These calculated values have been blurred a little, so none is exact.

For CdCN2 (11-20) [R-3m] on top of YVO4 (100) [I41/amd], the approximate r²SCAN+rVV10 work of separation is about 0.4 J/m².
The short answer is that the approximate HSE06 + SOC electron barrier from the first layer into the second for the interface of Ga0.9375Al0.0625As with Al0.875In0.125As, strained to GaAs (001) is 0.2 eV.
The predicted transition level above valence band (+3/+1) for Al on Zn's site next to a vacancy of O in InGaZnO4 (P2/m, an ordered alloy), using approximate HSE, is 2.21 eV.
The entry for the O_i–W_Hf center in m-hafnium oxide (remark: the host may rearrange around W_Hf–O_i(-3)) records the approximate PBE0 binding energy (positive if they attract) (W_Hf(-1) + O_i(-2) → W_Hf–O_i(-3)) as -0.32 eV.
Approximate r²SCAN puts the segregation energy (from the interior of In0.25Ga0.75As) for interstitial F at the In0.25Ga0.75As/GaAs(001) interface (0.78×10¹⁴ cm⁻²) at about -0.03 eV.
